Values estimated by a neural network (not simulated directly):

| Formula | Symmetry | Method | Modulus of elasticity in shear [GPa] |
|---|---|---|---|
| orthorhombic La4As2O3S6 | Iba2 | ML-r²SCAN | 23.4 |
| rhombohedral AgYS2 | R3m | ML-r²SCAN | 18.3 |